Surrogate-model predictions

| Compound | Space group | System | Functional | Remark | Result |
|---|---|---|---|---|---|
| molybdenite (moly disulfide) | P63/mmc | La(Mo)–Li(Mo) pair | ML-HSE06 | shallow levels aren't counted | transition level above valence band (0/-1) 0.57 eV |
| polar orthorhombic hafnium(IV) oxide | Pca21 | Al(Hf)–As(Hf) pair | ML-estimated HSE06 | - | binding energy (positive if they attract) (Al_Hf(+1) + As_Hf(+1) → Al_Hf–As_Hf(+2)) 0.48 eV |
| wurtzite GaN | P63mc | Si on Ga's site next to interstitial Mn | estimated HSE06 | shallow levels aren't counted | transition level above valence band (+3/+2) 1.02 eV |
| monoclinic gallium sesquioxide | - | V(Ga)–F(i) pair | ML-estimated HSE06 | - | binding energy (positive if they attract) (between neutral defects) 2.17 eV |
| gallium monoarsenide (GaAs) | - | hafnium hopping between interstitial positions, q = +2 | ML-r²SCAN | - | migration barrier 1.68 eV |
| θ-aluminum(III) oxide | - | Be(Al)–Fe(Al) pair | surrogate HSE06 | - | binding energy (positive if they attract) (Fermi level at the conduction band's bottom) -0.47 eV |
| monoclinic ZrO2 | P21/c | Ti on Zr's site next to interstitial Li | ML-HSE06 | shallow levels aren't counted | transition level below conduction band (+2/+1) 4.9 eV |
| 3C-carborundum | - | Al(Si)–F(i) pair | ML-predicted HSE06 | - | binding energy (positive if they attract) (Al_Si(-1) + F_i(-1) → Al_Si–F_i(-2)) -0.29 eV |
| sinoite (disilicon dinitride oxide) | - | Ga(N)–Ge(Si) pair | ML-HSE06 | - | binding energy (positive if they attract) (Ga_N(0) + Ge_Si(0) → Ga_N–Ge_Si(0)) 0.59 eV |
| anatase (titanium(IV) oxide) | - | Li(Ti)–Mg(Ti) pair | ML-HSE06 | - | binding energy (positive if they attract) (between neutral defects) 0.91 eV |
| elemental silicon (Si) | - | gallium–vacancy pair moving on the silicon sublattice, q = -2 | ML-estimated r²SCAN | - | migration barrier 1.29 eV |
| alpha-quartz SiO2 | P3221 | Re on Si's site next to interstitial vanadium (V, which isn't a vacancy) | ML-HSE06 | - | binding energy (positive if they attract) (Re_Si(+1) + vanadium_i(+1) → Re_Si–vanadium_i(+2)) -0.15 eV |
| germanium (Ge) | - | Mn(i)–Ni(i) pair | ML-HSE06 | - | binding energy (positive if they attract) (Mn_i(0) + Ni_i(0) → Mn_i–Ni_i(0)) 0.34 eV |
| zinc-blende ZnSe | F-43m | Ti on Zn's site next to a vacancy of Zn | surrogate HSE06 | - | binding energy (positive if they attract) (Ti_Zn(+1) + v_Zn(-2) → Ti_Zn–v_Zn(-1)) 0.92 eV |
| zircon-type hafnium(IV) silicate | - | Ga(Hf)–V(Si) pair | ML-HSE06 | - | binding energy (positive if they attract) (Fermi level at the valence band's top) 0.9 eV |
| ordered Hf0.5Zr0.5O2 | Pc | B(Hf)–Sr(Hf) pair, ordered alloy structure | ML-estimated HSE06 | - | binding energy (positive if they attract) (B_Hf(0) + Sr_Hf(0) → B_Hf–Sr_Hf(0)) 1.8 eV |
| indium monophosphide (InP) | - | nickel hopping between interstitial positions, q = +1 | ML-estimated HSE06 | - | migration barrier 0.58 eV |
| diamond (carbon) | - | Au(C)–P(C) pair | ML-estimated HSE06 | shallow levels aren't counted | transition level above valence band (+1/0) 0.62 eV |
| CaF2 | Fm-3m | Si migration by the interstitial mechanism, fluorite-type, charge +4 | ML-estimated r²SCAN | - | migration barrier 2.43 eV |
| cubic ZnTe | - | B on Zn's site next to Mg on Zn's site | ML-predicted HSE06 | - | binding energy (positive if they attract) (between neutral defects) 0.16 eV |
| aluminium nitride (AlN) | - | Mg(Al)–C(i) pair | surrogate HSE06 | - | binding energy (positive if they attract) (Mg_Al(-1) + C_i(0) → Mg_Al–C_i(-1)) 0.49 eV |
| bixbyite diindium trioxide | Ia-3 | N(O)–Te(O) pair | ML-predicted HSE06 | - | binding energy (positive if they attract) (Fermi level at the conduction band's bottom) 0.29 eV |
| rutile GeO2 | P42/mnm | Al on Ge's site next to Ba on Ge's site | surrogate HSE06 | shallow levels aren't counted | transition level below conduction band (-1/-2) 1.91 eV |